Predictions of a model fitted to DFT for materials that may not exist (not calculations):

We ran ML-r2SCAN+rVV10 on ZnBiSb [No. 11] and found that its interband imaginary permittivity ε″ at 3 eV is 18.5.
When Ta<sub>4</sub>AuPdB<sub>2</sub> [No. 187] is calculated with ML-r2SCAN, the interband imaginary permittivity ε″ at 5 eV is 11.1.
We ran ML-r2SCAN+rVV10 on the Pb-ended PbTiO<sub>3</sub> (100)/Be (0001) interface (remark: this method failed a lab check) and found that its wetting angle is 131 deg.
When SrHfSi3O9 [No. 188] is calculated with ML-r2SCAN, the magnitude of the hydrostatic piezoelectric coefficient d<sub>h</sub> is 0.04 pC/N.